Machine-learning estimates for possibly hypothetical materials (not calculations):

According to ML-r2SCAN+rVV10 with HSE06 band edges, a Mg(0001) coating on SrO(001) has a Schottky barrier to the conduction band of 1.41 eV.

According to ML-r2SCAN, quasi-harmonic to first order, Ni3Re (space group Fm-3m) has an average linear CTE at 300 K (r2SCAN) of 9.3 ppm/K.

According to ML-DFT (r2SCAN), Al2GeO5 (space group Cmcm) has a r2SCAN high-frequency relative permittivity of 3.19.

According to ML-r2SCAN+rVV10 with HSE06 band edges, monolayer GeS on AuIn2(111) (remark: this method failed a lab check) has a Schottky barrier to the conduction band of 0.87 eV.

At the ML-r2SCAN+U level, Ti₂FeSn₂Ge₂O₁₃ (space group P-1) shows a mh of 31.2 m0.

According to ML-r2SCAN+rVV10 with HSE06 band edges, monoclinic Nb₂Se₃(10-1)/zircon-type HfSiO₄(110) (remark: this method failed a lab check) has a Schottky barrier to the conduction band of 2.75 eV.

According to ML-r2SCAN+rVV10 with HSE06 band edges, the point defect Li_Cd in ordered CdSe₁.₅S₀.₅ (space group Pc) (in the growth that favours it most) (remark: further charges may be stable) has a formation energy for EF in the middle of the band gap of -0.24 eV.

At the ML model of the study of adsorption in HSE06+D4 (starting from r2SCAN+rVV10's structures) level, the (001) surface of U₃Au₅S (space group C2/m) shows a ΔE_ads(CO) at the HSE06-D4 level of -0.91 eV.

At the ML-r2SCAN, quasi-harmonic to first order level, BaPdH₃ (space group P6₃/mmc) shows an average linear CTE at 300 K (r2SCAN) of 19.5 ppm/K.

According to ML-r2SCAN with HSE06 band edges, N on O's site in NaNbO2 (space group R3m) (in the growth that favours it most) (remark: further charges may be stable) has a formation energy for EF in the middle of the band gap of 0.07 eV.

At the ML-DFT (r2SCAN) level, NaYMnO₄ (space group Pbcm) shows a r2SCAN high-frequency relative permittivity of 5.26.

According to ML-DFT (r2SCAN), the (-131) surface of Ca5V4O15 (space group P1) (from the bulk band edges) has an ionization potential (IP) of 6.86 eV.